# Output of a DFT surrogate (not calculations)

With ML-r2SCAN+rVV10, we obtain for ZrN(100) deposited on MoSi2(101), fit 4 a shortest interatomic distance across the interface of 2.2 angstrom.
With ML-r2SCAN+rVV10, we obtain for LiRhO2(0001) deposited on BeO(11-20) a shortest interatomic distance across the interface of 1.9 angstrom.
Calculations on LaBO3(101) deposited on BaO(100) with ML-r2SCAN+rVV10 yield a shortest interatomic distance across the interface of 2.3 angstrom.
With ML-r2SCAN+rVV10, we obtain for Li(110) deposited on body-centered cubic W(110), fit 4 a shortest interatomic distance across the interface of 2.7 angstrom.
With ML-r2SCAN+rVV10, we obtain for CaMg2Sb2(10-11) deposited on rhombohedral CuAlO2(01-12) a shortest interatomic distance across the interface of 2.1 angstrom.
With ML-r2SCAN+rVV10, we obtain for Fm-3m LiI(100) on Cmc21 Sr2Nb2O7(010) a shortest interatomic distance across the interface of 1.9 angstrom.
Calculations on KLuS2(0001) deposited on K3Bi(0001) with ML-r2SCAN+rVV10 yield a shortest interatomic distance across the interface of 3.0 angstrom.
With ML-r2SCAN+rVV10, we obtain for ZnSe2(100) deposited on BaMg2As2(0001) a shortest interatomic distance across the interface of 2.5 angstrom.